Surrogate-model predictions

With surrogate r2SCAN, we obtain for Lu on Ge moving with a neighbouring V_Ge carrying total charge -5 in GeO2 (rutile) an energy barrier for diffusion (excluding formation) of 2.67 eV.